compound, functional, remark, formation energy [eV/atom]
amorphous Si54B35Hf11 oxide, ML-r2SCAN+rVV10, a learned potential made the glass, -2.90
Ti0.45Al0.32Nb0.23O1.955 glass, ML-r2SCAN+rVV10, a learned potential made the glass, -3.15
As43Te57 glass, ML-r2SCAN+rVV10, a learned potential made the glass, 0.13
As22Ge14Se24Te40 glass, ML-r2SCAN+rVV10, a learned potential made the glass, 0.01
amorphous Zr75W13Ga12 oxide, ML-r2SCAN+rVV10, a learned potential made the glass, -3.25
As4Ge29Se31Te36 glass, ML-r2SCAN+rVV10, a learned potential made the glass, -0.05
glassy Ta92Zn8, ML-r2SCAN+rVV10, a learned potential made the glass, 0.19
Al0.77Ba0.23O1.385 glass, ML-r2SCAN+rVV10, a learned potential made the glass, -3.26
Ge37S12Se15Te36 glass, ML-r2SCAN+rVV10, a learned potential made the glass, -0.05
amorphous Hf52Al20Zr17Bi11 oxide, ML-r2SCAN+rVV10, a learned potential made the glass, -3.40
"amorphous titanium indium gallium oxide (In/(Ti+In+Ga) = 0.32, Ga/(Ti+In+Ga) = 0.22)", ML-r2SCAN+rVV10, a learned potential made the glass, -2.61
Si0.57Al0.29Sr0.14O1.715 glass, ML-r2SCAN+rVV10, a learned potential made the glass, -3.12
Si0.53N0.38H0.09 glass (ρ = 2.569 g/cm³), ML-r2SCAN+rVV10, a learned potential made the glass, -0.59
Y0.56Ti0.27B0.17O1.635 glass, ML-r2SCAN+rVV10, a learned potential made the glass, -3.55
Ge6In14Se80 glass, ML-r2SCAN+rVV10, a learned potential made the glass, -0.18
Zn0.53In0.28Ge0.19O1.33 glass, ML-r2SCAN+rVV10, a learned potential made the glass, -1.67
Ga0.66Al0.34O1.5 glass, ML-r2SCAN+rVV10, a learned potential made the glass, -2.40
Ta0.71La0.29O2.21 glass, ML-r2SCAN+rVV10, a learned potential made the glass, -3.27
amorphous Al56Sn27As11Ga6 oxide, ML-r2SCAN+rVV10, a learned potential made the glass, -2.49
Li0.44In0.4Ge0.08Hf0.08O1.14 glass, ML-r2SCAN+rVV10, a learned potential made the glass, -2.15
amorphous Y66Sc23Hf7Zr4 oxynitride with 39% N, ML-r2SCAN+rVV10, a learned potential made the glass, -2.94
amorphous Co61B14Zr21Sc4, ML-DFT-r2SCAN, a learned potential made the glass, -0.12
amorphous Ge59Ti41 at 2.301 g/cm³, ML-r2SCAN+rVV10, a learned potential made the glass, -0.19
Bi37Sb33Se30 glass, ML-r2SCAN+rVV10, a learned potential made the glass, -0.12